Approximate values from a learned model for possibly hypothetical materials (not simulated directly):

Calculations on Fe$_{10}$Co$_{3}$Si$_{11}$ [P3, trigonal] with ML-r2SCAN yield a bulk modulus of 212 GPa.

Calculations on Hf$_{2}$N$_{2}$Te [Immm, orthorhombic] with ML-r2SCAN yield a bulk modulus of 118 GPa.

Calculations on MnFeVO$_{5}$ [Pnma, orthorhombic] with ML-r2SCAN+U yield a bulk modulus of 107 GPa.

With ML-r2SCAN, we obtain for Y4Mg2In2CuAu3 [C2] a bulk modulus of 78 GPa.

Calculations on Ni$_{4}$Rh$_{3}$Ir [C2/m, monoclinic] with ML-r2SCAN yield a bulk modulus of 243 GPa.

Calculations on CaAs2O6 [P-31m] with ML-r2SCAN yield a bulk modulus of 136 GPa.

Calculations on LaY2ScTe4 [P2/m] with ML-r2SCAN yield a bulk modulus of 64 GPa.

With ML-r2SCAN, we obtain for SrLa$_{2}$Pt [R3m, rhombohedral] a bulk modulus of 23.2 GPa.